Estimated by a model fitted to DFT

ML-r2SCAN+rVV10 gives orthorhombic Sr<sub>2</sub>SnS<sub>4</sub>(100) grown on cubic CdS(110) an interfacial work of separation of 0.8 J/m2.
ML-r2SCAN+rVV10 gives tetragonal CdGeAs<sub>2</sub>(101) grown on rhombohedral GeTe(11-20) an interfacial work of separation of 0.47 J/m2.
ML-r2SCAN+rVV10 predicts that cubic ZrRu(100) grown on monoclinic CuAl(11-2) has an interfacial work of separation of 4.19 J/m2.
ML-r2SCAN+rVV10 gives hexagonal Ta<sub>3</sub>AlC<sub>2</sub>(0001) grown on C15 ScNi<sub>2</sub>(111) an interfacial work of separation of 4.99 J/m2.
ML-r2SCAN+rVV10 gives hcp Lu(0001) grown on SiC(111)B (F-43m) (remark: this method failed a lab check: work of separation) an interfacial work of separation of 4.36 J/m2.
ML-r2SCAN+rVV10 gives trigonal TiTe<sub>2</sub>(0001) grown on rhombohedral AlF<sub>3</sub>(0001) (remark: this method failed a lab check: work of separation) an interfacial work of separation of 0.15 J/m2.
ML-r2SCAN+rVV10 predicts that cubic MgAu(110) grown on cubic BeSe(110) (remark: this method failed a lab check: work of separation) has an interfacial work of separation of 0.54 J/m2.
ML-r2SCAN+rVV10 gives hexagonal Ta<sub>2</sub>AlC(0001) grown on cubic CdF<sub>2</sub>(110) (remark: this method failed a lab check: work of separation) an interfacial work of separation of 2.42 J/m2.
ML-r2SCAN+rVV10 gives AgMg(110) on Mo-ended Mo3Si(110) (A15 structure) (remark: this method has passed no lab check, and failed one on pairs that react) an interfacial work of separation of 2.73 J/m2.
ML-r2SCAN+rVV10 gives WC-type ZrTe(10-11) grown on rhombohedral RbLaO<sub>2</sub>(0001) (remark: this method failed a lab check: work of separation) an interfacial work of separation of 0.25 J/m2.
ML-r2SCAN+rVV10 predicts that cubic Pd<sub>16</sub>S<sub>7</sub>(110) grown on cubic PbTe(110) (remark: this method failed a lab check: work of separation) has an interfacial work of separation of 1.58 J/m2.
ML-r2SCAN+rVV10 predicts that stannite Cu<sub>2</sub>CdGeTe<sub>4</sub>(001) grown on zircon-type HfSiO<sub>4</sub>(110) has an interfacial work of separation of 0.33 J/m2.